Estimates, from a fitted model

# ML-estimated total thermal conductivity [W/(m K)]; ML-estimated atomic volume Ω [Å³ per atom]; ML-estimated Vickers hardness H_V [gigapascals]; ML-estimated Young's modulus [gigapascals]; ML-estimated formation enthalpy [eV/atom]
ErNbO4 is 2.9 12.2 5.5 173 -3.5
Cs3Bi2I6Br3 is 0.20 44 0.48 17.2 -1.1
Zn(FeTe2)2 is 2.7 25 1.7 45.9 -0.27
Ge2Ru is 6.1 15.3 7.3 221 -0.27
CoPb3 is 9 24 1.3 53 0.09
ZnS2Se6 is 1.1 26 1.1 24.8 -0.17
Cd0.98Be0.02Te is 3.3 33 0.71 38.4 -0.49
F13HK2Rb2Sn3 is 0.74 17.1 1.6 28.4 -2.6
HfLa5 is 9 34 0.63 43.9 -0.02
Li9BiO6 is 2.3 10.0 3.7 112 -1.9
CuGa0.92In0.08S2 is 4.6 19.0 4.2 93 -0.73
BiS2Cl5O8 is 1.2 20 1.3 18.5 -0.9
GaHfNi is 13 15.4 8 217 -0.67
RbPb2Cl5 is 0.47 29 0.34 23.7 -1.5
KAgS is 1.1 24 0.53 41.0 -0.79
Cr0.88CuSn1.12S4 is 1.3 19.0 3.3 86 -0.64